Output of a DFT surrogate for real and hypothetical materials (not first-principles results):

crystal	symmetry	system	functional	remark	result
BiAlAgY4Ca	#69	-	ML-r²SCAN	-	E_f -0.48 eV atom⁻¹
Nb2Ta2ZnMgO12	#8	Zn/Nb site exchange, charge: 0	ML-r²SCAN	-	formation energy of a close antisite pair 0.93 eV
Ti5Se4(110)/K2PtCl6(100) interface	-	-	ML-r2SCAN+rVV10	this method failed a lab check	work of separation (WoS) 0.40 J/m^2
AlNdO3/InGaP2 interface	-	-	ML-r2SCAN with hybrid band edges	a learned potential made the glass; this method failed a lab check; 4f levels left out	conduction band step from InGaP2 to AlNdO3 2.05 eV
RhCs3H6	#225	point defect V_H	ML-HSE06	further charges may be stable	(0/-) thermodynamic transition level above the valence band edge 3.64 eV
Co2NbHf	#225	-	ML-r²SCAN	-	unscreened plasma frequency 4.03 eV
LaZn(100)/ZrSiO4(100) interface	-	-	ML-r2SCAN+rVV10	this method failed a lab check	work of separation (WoS) 1.38 J/m^2
Mn2TeSe	#187	-	ML-r2SCAN and r2SCAN+rVV10	-	static k value 21.6
YF3(001) (β-YF3 type)/CoAl(110) interface	-	-	ML-r2SCAN+rVV10	this method failed a lab check	interfacial cleavage energy 0.69 J/m^2
PtZn on top of Al2O3	-	-	ML-r²SCAN	a learned potential made the glass; this method failed a lab check	metal gate effective work function 4.33 eV
Ga5Cd10Cu4LiS20	#3	-	ML-r²SCAN	-	electron effective mass m* 0.182 m_e
Ag2In2OS3	C2	(100) surface	ML-r2SCAN+rVV10	-	specific surface energy 0.62 J/m^2
HfGd2O5	#14	(11-1) facet	ML-r²SCAN	-	specific surface energy 1.00 J/m^2
Sr2YSbO6	P21/c	C on Sb's site	ML-r2SCAN with HSE06 band edges	further charges may be stable	(0/-) thermodynamic transition level above the valence band edge 1.83 eV
two-layer PdS2	-	-	ML-r2SCAN+rVV10	this method failed a lab check	reversible work of separation per unit interface area 0.400 J/m^2
Bi2Ta7ScCaO23	#2	(110) facet, from the bulk band edges	ML-HSE06	-	ionization potential (IP) 7.74 eV
junction between In0.9375Ga0.0625As0.9375Sb0.0625 and In0.625Ga0.375As0.5625Sb0.4375 on GaSb(110)	-	-	ML-HSE06 with spin–orbit coupling	this method failed a lab check	valence band step from In0.625Ga0.375As0.5625Sb0.4375 to In0.9375Ga0.0625As0.9375Sb0.0625 -0.27 eV
Hf2O3	#137	-	ML-r²SCAN	-	incompressibility 247 GPa
amorphous 69.3TeO2-18.3La2O3-12.4Ga2O3 (mol%)	-	-	ML-r2SCAN+rVV10	a learned potential made the glass	density (d) 5.58 g/cm3
Mg(0001)/MoS2 monolayer junction	-	-	ML-r2SCAN+rVV10	-	work of separation without relaxation 0.64 J/m^2
MoSi2(110)/GeS monolayer junction	-	-	ML-r2SCAN+rVV10 with HSE06 band edges	this method failed a lab check	Ec − EF at the interface 0.89 eV
ZnAl2GeN4	Pmn21	-	ML-r²SCAN	-	static k value 8.9
amorphous Fe70Ta17Si13 oxide	-	-	ML-r²SCAN	a learned potential made the glass	static dielectric constant ε0 13.6
Si(111)/PtTe interface, with segregated In	-	-	ML-r²SCAN	-	specific interface energy γi 0.00 J/m^2